Predictions of a model fitted to DFT for materials that may not exist (not first-principles results)

compound, symmetry, case, functional, result
monoclinic Ra3TcO6, C2/m, at 300 K, ML-r2SCAN, phonon thermal conductivity parallel to c 1.14 W/m·K
monoclinic Mg3Cu7AgIrPd, Cm, -, ML-r2SCAN, E_coh 3.71 eV per atom